Estimates, from a fitted model

# ML-estimated bandgap [eV]; ML-estimated bulk modulus B [GPa]; ML-estimated Young's modulus E [GPa]
Cs3Sb0.25Bi1.75Cl9: 3.01 13.9 19
MgS4Sb2: 1.68 28.4 37
Eu2Cu0.94Ni0.06Ge4O12: 3.37 90 100
CsK2Sb0.92O0.08: 0.97 15.2 18
Cs2SeBr6: 2.19 14.1 18
SiNF (No. 166): 6.53 63 150
Tl0.94In0.9Sn0.06Se2: 1.53 24.5 35
Li0.95Sr0.1Ge1.9Ga0.05N3: 3.77 134 200
AlIn2BiS6: 1.78 39.1 55
SbBr2O2F6: 3.28 13.8 21
InCd2Cr4LiSe10: 1.15 66 62
ZnYCsS3: 3.32 31.3 49
BiBaBrO2: 3.48 40.0 50
CdBaGeS4: 3.31 35.1 45
Ho1.98Er0.02S3: 2.62 83 90
ZnSr2Se3: 2.80 46.9 64